CaSnO3/SrSnO3 on SrTiO3(001) by an ML model of a dielectric-dependent hybrid+SOC (remark: this method failed a lab check) => electron barrier from the first layer into the second -0.4 eV